formula & symmetry & functional & rms Fermi velocity [×10⁵ m/s] \\
\hline
LaZnAl & Pnma & ML-r2SCAN & 3.83 \\